Calculated results with some random noise added

approximate DFT-r2SCAN gives Al hopping between interstitial positions in GaSb (#216) (zinc-blende, singly positive) a migration barrier in all three dimensions of 2.24 eV.
approximate DFT-HSE06 predicts that the (V_O–N_O) defect complex in theta-Al2O3 has an Eb (energy cost of separating the pair) for (N_O–V_O) (q = -1) from N_O (q = -1) + V_O (q = 0) of 0.18 eV.
approximate DFT-HSE06 predicts that Au hopping between interstitial positions in Si3N4 (#176) (β-phase, singly positive) has a migration barrier Em in the [0 0 1] direction of 0.08 eV.
approximate DFT-HSE06 gives Na hopping between interstitial positions in AlN (#186) (wurtzite, singly positive) (remark: r2SCAN's barrier changed by +0.40 eV from the smaller supercell to the larger, so it may not be converged in the cell's size) an energy barrier for migration within the (0 0 1) plane of 0.96 eV.
approximate DFT-HSE06 gives the (B_C–B_C) defect complex in 3C-SiC (#216) an Eb (energy cost of separating the pair) for (B_C–B_C) (q = +1) from B_C (q = 0) + B_C (q = +1) of 0.76 eV.
approximate DFT-HSE06 predicts that the (N_C–Al_C) defect complex in cubic diamond (C) has a (-/0) defect level above the top of the valence band of 4.35 eV.
approximate DFT-HSE06 predicts that the (N_O–Hf_Al) defect complex in rhombohedral LaAlO3 (remark: Hf_Al–N_O(+5) is lower with its parts further apart; Hf_Al–N_O(+5) may not be converged) has an Eb (energy cost of separating the pair) for (Hf_Al–N_O) (q = +5) from Hf_Al (q = +1) + N_O (q = +4) of -0.86 eV.
approximate DFT-HSE06 gives the (V_Zr–W_Hf) defect complex in ordered Hf0.5Zr0.5O2 (#7) (ordered mixed crystal) (remark: v_Zr can rearrange into a lower defect; a level of W_Hf–v_Zr may be missing) an Eb (energy cost of separating the pair) for (W_Hf–V_Zr) (q = -3) from W_Hf (q = +1) + V_Zr (q = -4) of 1.36 eV.